formula & space group & case & theory & remark & acceptor level (0/-1) above E_v [eV] \\
\hline
Tm3B5O12 & Pmna, orthorhombic & O_i & ML-r2SCAN with HSE06 band edges & further charges may be stable; 4f levels left out & 3.50 \\
ordered Mg0.5Zn0.5Te & P-4m2, tetragonal & Li_Mg & ML-HSE06 & further charges may be stable & 0.23 \\
sodium silver sulfide NaAgS & P2/m, monoclinic & V_S & ML-HSE06 & further charges may be stable & 2.14 \\
cobalt indium chromium selenide CoInCr4Se8 & R3m, rhombohedral & In_Cr & ML-r2SCAN+rVV10 with HSE06 band edges & further charges may be stable & 0.79 \\